{"compound": "DyVO4", "space_group": "P21/c", "method": "ML-r²SCAN", "hydrostatic bulk modulus [GPa]": 122}
{"compound": "BeZnSn2As4", "space_group": "I-4", "method": "ML-r2SCAN+rVV10", "hydrostatic bulk modulus [GPa]": 66}